Machine-learning estimates, not calculations

Crystal, Method, Remark, Result
AuSn4(001)/ZrNi3(10-10) interface, estimated r2SCAN+rVV10, -, interface separation energy 2.69 J m⁻²
LaS(100)/Mo3Si(110) interface, estimated r2SCAN+rVV10, -, interface separation energy 2.53 J m⁻²
I4/mmm Pt2Si(100) on R-3m NaYS2(10-14), estimated r2SCAN+rVV10, this method failed a lab check: work of separation, interface separation energy 0.97 J m⁻²
GaP(100)/LiOH(001) interface, estimated r2SCAN+rVV10, -, interface separation energy 0.36 J m⁻²
Mo(110)/PtSn(10-10) interface, estimated r2SCAN+rVV10, -, interface separation energy 2.98 J m⁻²
CuAl2(101)/LaRh(010) interface, estimated r2SCAN+rVV10, -, interface separation energy 2.27 J m⁻²
cubic NbN(100)/MgAg(100) interface, estimated r2SCAN+rVV10, -, interface separation energy 1.31 J m⁻²
NiSi(111)/RbHgF3(110) interface, estimated r2SCAN+rVV10, this method failed a lab check: work of separation, interface separation energy 2.08 J m⁻²
monoclinic MoO2(100)/ScPt(111) interface, estimated r2SCAN+rVV10, -, interface separation energy 2.2 J m⁻²
AgMg(110)/ζ-Fe2N-type W2C(101) interface, estimated r2SCAN+rVV10, "this method has passed no lab check, and failed one on pairs that react", work of interfacial separation per unit area 2.59 J m⁻²
C2/m As2Te3(001) on R-3m NaTmS2(10-14), estimated r2SCAN+rVV10, -, interface separation energy 0.38 J m⁻²
CuAu(101)/anti-CdI2-type Ta2C(01−12) interface, estimated r2SCAN+rVV10, "this method has passed no lab check, and failed one on pairs that react", work of interfacial separation per unit area 3.34 J m⁻²